{"compound": "Ru5Al6Hf", "space_group": "Immm", "method": "ML-DFT-r2SCAN", "smallest principal value of unscreened ħω_p [eV]": 3.3}
{"compound": "GdCdGa", "space_group": "P-62m", "method": "ML-DFT-r2SCAN", "α_s (opaque sample) [%]": 43}
{"compound": "trigonal Sr3La3Cu4W8", "space_group": "P3", "method": "ML-DFT-r2SCAN", "C33 [GPa]": 99}
{"compound": "trigonal Cs2Fe(PO4)2", "space_group": "P31m", "method": "ML-r2SCAN+U shifted to the HSE06 gap", "static index of refraction (electronic only)": 2.1}